ML-r2SCAN+rVV10 predicts that the (13-3) surface of Zn2Be8PoTe9 (Cm) (from the bulk band edges) has an ionization potential of 5.07 eV.
ML-HSE06 predicts that the ZrPaCrGeF12(001) surface (Pm) (from the bulk band edges) has an ionization potential of 7.01 eV.
ML-r2SCAN+rVV10 predicts that the PrTeCl(114) surface (P4/nmm) (from the bulk band edges) (remark: 4f levels left out) has an ionization potential of 5.10 eV.
ML-HSE06 gives the (100) surface of LiBrO3 (Pna21) (from the bulk band edges) an ionization potential of 8.17 eV.
ML-r2SCAN+rVV10 gives the (100) surface of Mo5O14Cl2 (P21) (from the bulk band edges) an ionization potential of 8.36 eV.
ML-HSE06 gives the (013) surface of Lu2WO6 (P2/c) (from the bulk band edges) an ionization potential of 8.04 eV.
ML-HSE06 predicts that the (021) surface of SnSeO4 (Cmce) (from the bulk band edges) has an ionization potential of 8.15 eV.
ML-r2SCAN+U gives the NaAm3O8(001) surface (C2/m) (from the bulk band edges) an ionization potential of 5.01 eV.
ML-HSE06 gives the Ba2CuTeO6(111) surface (P-1) (from the bulk band edges) an ionization potential of 5.42 eV.
ML-HSE06 predicts that the Na3FeO3(110) surface (C2/m) (from the bulk band edges) has an ionization potential of 4.41 eV.
ML-HSE06 gives the Cd7TlP16(1-10) surface (P1) (from the bulk band edges) an ionization potential of 5.11 eV.
ML-HSE06 predicts that the Ba2CuTaO6(111) surface (Fm-3m) (from the bulk band edges) has an ionization potential of 5.64 eV.
ML-r2SCAN+rVV10 gives the Cs2K2Y3Te2As3(10-10) surface (P-3m1) (from the bulk band edges) an ionization potential of 3.08 eV.
ML-r2SCAN+rVV10 gives the C8H9ClN4O(101) surface (P-1) (from the bulk band edges) an ionization potential of 6.01 eV.
ML-r2SCAN gives the Fe2Cr3O12(101) surface (C222) (from the bulk band edges) an ionization potential of 8.34 eV.
ML-HSE06 gives the C28Na26Mn2N4O10(110) surface (P-1) (from the bulk band edges) an ionization potential of 3.79 eV.